Estimates, from a fitted model

Each compound, then its ML-estimated forbidden gap [eV]
MgHg7S8: 1.3
GeO0.4S0.6: 1.8
Mg2NiOsO6: 0.54
Ba3Cu3Ta2S8: 1.7
Fe0.92Mg0.08Te: 0.60
AgZn2CoS4: 2.0
Na0.4Tl0.6BrH4O2: 4.2
C3Ga4: 1.6
Bi2Ti1.98V0.02O7: 3.3
LiGaSe1.94S0.06: 3.2
Ag6Hg7Ge5Se20: 1.2
Co7Te24Br10: 1.0
Li6Cd3PtI16: 2.0
LaP0.4As0.6: 0.43
PtS0.9Se0.1: 1.0
Gd0.9Eu0.1H3O3: 5.6
Ga0.336Sb0.504Ir0.9Se: 1.0
Sr2SiSe2S2: 3.2
Zr0.3Hf0.7TiO4: 3.5
Ba1.7068Fe0.0172H2.447Cl: 2.8
Sr8Ta6Ga4O29: 4.4
Ag6Bi6ICl3O10: 2.1
Sn0.94B0.06O2: 3.9
AgScHfSe4: 1.1